Properties predicted by machine learning for possibly hypothetical materials (not first-principles results):

F-43m GaSb(110) on Pnma BaCu2S2(100) / ML-r2SCAN+rVV10 (remark: this method failed a lab check) / work of separation W_sep 0.94 J m⁻²
Bi1 Co1 O5 P1 (P2₁/c, monoclinic), at 300 K / ML-r2SCAN+U / monoisotopic lattice thermal conductivity 2.38 W m⁻¹ K⁻¹
non-crystalline Si₂₁As₂₀Te₅₄Se₅ / ML-r2SCAN+D3 (remark: a learned potential made the glass) / ΔE_form 0.03 eV per atom
BeAu/SiGe(110) contact / ML-r2SCAN with HSE06 band edges (remark: this method failed a lab check) / ΦBn 0.82 eV
Zr₅Al₃C(0001)/Sr₂Sn(001) Schottky contact / ML-r2SCAN+rVV10 with HSE06 band edges (remark: this method failed a lab check) / ΦBn 0.40 eV
Au6 Mn4 O21 Te3 Y1 (C2, monoclinic), (110) surface plane / ML-r2SCAN+U+rVV10 / ionization potential 6.10 eV
Hf3 Mg8 O16 Si1 (P2/c, monoclinic), Fe_Mg / ML-r2SCAN with HSE06 band edges (remark: further charges may be stable) / ε(0/1−) − Ev 5.50 eV
copper(II) selenide (CuSe) (P6₃/mmc, hexagonal), single Cu ↔ Se site swap, charge: 0 / ML-r²SCAN / defect formation energy E_form of a closely spaced antisite pair 2.47 eV
Ga(010)–BaF₂(110) (fluorite structure) interface / ML-r2SCAN+rVV10 with HSE06 band edges / ΦBn 3.64 eV
Ba8 Mn3 O24 Ta4 (P3̄m1, trigonal) / ML-r2SCAN+U / compression modulus 140 GPa
Cs4 P2 Pd1 Se8 (R3̄, rhombohedral), (101̄4) surface plane / ML-r²SCAN / surface energy per unit area 0.15 J m⁻²
MgAl2As (Fm-3m), As and Mg on each other's sites, charge: 0 / ML-r²SCAN / defect formation energy E_form of a closely spaced antisite pair 1.08 eV
Ag3 Li1 Mn2 O6 (C2/m, monoclinic) / ML-r²SCAN (remark: without LO-TO splitting) / highest optical phonon frequency at Γ 652 cm⁻¹
Hf3P2 (Pnma), Hf and P on each other's sites, charge: 0 / ML-r²SCAN / defect formation energy E_form of a closely spaced antisite pair 5.49 eV
bilayer CoPtTe4 / ML-r2SCAN+rVV10 (remark: this method failed a lab check) / ideal work of separation 0.720 J m⁻²
H8 O8 Pt1 Sr2 (P2₁/c, monoclinic) / ML-HSE / electronic part of the relative permittivity (εel) 3.01
NaHg2InS4 (I-4) / ML-r²SCAN / ΔEf -0.63 eV per atom
non-crystalline 38.9In₂O₃–38.9SnO₂–22.2SiO₂ (mol%) / ML-r2SCAN with HSE06's shift (remark: a learned potential made the glass; this method failed a lab check) / estimated Tauc bandgap Eg 2.53 eV
non-crystalline Al₀.₅₂Si₀.₂₉Zr₀.₁₉O₁.₅₈₈N₀.₁₀₁ / ML-r2SCAN with HSE06's shift (remark: a learned potential made the glass; this method failed a lab check) / estimated Tauc bandgap Eg 5.11 eV
GeSn (Sn fraction 0.125)/Si₀.₃₄₃₇₅Ge₀.₅₆₂₅Sn₀.₀₉₃₇₅ heterostructure grown on Si₀.₇₂Ge₀.₂₈(001) / ML-HSE06 + SOC (remark: this method failed a lab check) / CBM of the second layer relative to the first layer -0.07 eV
thallium magnesium chloride (TlMgCl₃) (Pnma, orthorhombic) / ML-r2SCAN and r2SCAN+rVV10 / electronic part of the relative permittivity (εel) 3.63
Pa-3 PtAs2(100) on P42/nmc ZrO2(100) / ML-r2SCAN+rVV10 (remark: this method failed a lab check) / work of separation W_sep 0.90 J m⁻²
Ca1 Cu1 Zn2 (I4/mmm, tetragonal), (112) surface plane / ML-r²SCAN / vacuum work function 3.09 eV
RuP4 (P-1), S on P's site, in the growth that favours it most / ML-r2SCAN with HSE06 band edges (remark: further charges may be stable) / defect formation energy with EF halfway between the VBM and CBM 0.65 eV